Machine-learning estimates for materials that may not exist (not calculations)

When a Hf<sub>3</sub>Rh<sub>5</sub>/GaSb(001) Schottky junction is calculated with ML-r²SCAN, the interfacial energy is 0.72 J/m².

We ran ML-r²SCAN on a VIr/β-Ga<sub>2</sub>O<sub>3</sub>(-201) Schottky junction and found that its interfacial energy is 0.90 J/m².

We ran ML-r²SCAN on a TiCr<sub>2</sub>/BeTe(110) Schottky junction and found that its interfacial energy is 0.82 J/m².

When a TaRh<sub>3</sub>/β-Ga<sub>2</sub>O<sub>3</sub>(010) Schottky junction is calculated with ML-r²SCAN, the interfacial energy is 1.88 J/m².

We ran ML-r²SCAN on a Ni<sub>2</sub>B/InAlAs<sub>2</sub>(110) Schottky junction and found that its interfacial energy is 1.21 J/m².

We ran ML-r²SCAN on NiGe on GaN(000-1) and found that its interfacial energy is 1.70 J/m².

We ran ML-r²SCAN on a VAu<sub>2</sub>/AlGaN<sub>2</sub>(0001) Schottky junction and found that its interfacial energy is 1.14 J/m².

When an ErAu/β-Ga<sub>2</sub>O<sub>3</sub>(-201) Schottky junction is calculated with ML-r²SCAN, the interfacial energy is -4.34 J/m².

We ran ML-r²SCAN on a PdIn/β-Ga<sub>2</sub>O<sub>3</sub>(100) Schottky junction and found that its interfacial energy is 1.21 J/m².

We ran ML-r²SCAN on an IrGe/Ga<sub>2</sub>AsP(110) Schottky junction and found that its interfacial energy is 0.87 J/m².

When a Zr<sub>3</sub>Si<sub>2</sub>/O-terminated diamond(001) Schottky junction is calculated with ML-r²SCAN, the interfacial energy is -4.73 J/m².

When a Hf<sub>2</sub>Ga<sub>3</sub>/InAs(110) Schottky junction is calculated with ML-r²SCAN, the interfacial energy is 0.73 J/m².